A fitted model's guesses for real and hypothetical materials.

According to ML-r2SCAN, Ta18Ti3Al3Zn6Ga5 (Pm-3) has a R at λ = 450 nm of 52.8 %.
According to ML-r2SCAN, Ag₇Sc (#225) has a R at λ = 450 nm of 63.2 %.
According to ML-r2SCAN, HfBa (#221) has a R at λ = 450 nm of 51.3 %.
At the ML-r2SCAN level, ordered Hf₀.₅Zr₁.₅CS (#156) shows a R at λ = 450 nm of 33.8 %.
At the ML-r2SCAN level, CuAs₅Sn (#123) shows a R at λ = 450 nm of 63.2 %.
At the ML-r2SCAN+rVV10 level, BiSr₈Sb₅ (#82) shows a R at λ = 450 nm of 37.0 %.
At the ML-r2SCAN level, RuCu₈S₈ (#21) shows a R at λ = 450 nm of 38.7 %.
At the ML-r2SCAN level, Y4MgPd5 (P4/mmm) shows a R at λ = 450 nm of 34.2 %.
At the ML-r2SCAN level, Ag₅Sb₄ (#64) shows a R at λ = 450 nm of 64.5 %.
According to ML-r2SCAN, Pd₂PtMg₃ (#123) has a R at λ = 450 nm of 56.2 %.
According to ML-r2SCAN, VSiAs (Pmm2) has a R at λ = 450 nm of 53.3 %.
At the ML-r2SCAN level, Pd₄Ca₈Ba₉ (#35) shows a R at λ = 450 nm of 42.1 %.
At the ML-r2SCAN level, MgSnRuIr (F-43m) shows a R at λ = 450 nm of 43.4 %.
At the ML-r2SCAN level, Sc₂Rh₂Y (#129) shows a R at λ = 450 nm of 46.1 %.
According to ML-r2SCAN, Pd₁₄AlY (#123) has a R at λ = 450 nm of 55.8 %.
At the ML-r2SCAN level, V₆TiGe₆ (#191) shows a R at λ = 450 nm of 45.1 %.